Learned estimates of DFT results for real and hypothetical materials.

With ML-r2SCAN+rVV10 with HSE06 band edges, we obtain for hexagonal MoTe2(0001)/monoclinic Ga2O3(100), lattice match 2 a valence band step from Ga2O3 to MoTe2 of 2.8 eV.
With ML-r2SCAN+rVV10 with HSE06 band edges, we obtain for R-3 BiI3(0001) on I-42d CuInS2(101) a valence band step from CuInS2 to BiI3 of -1.2 eV.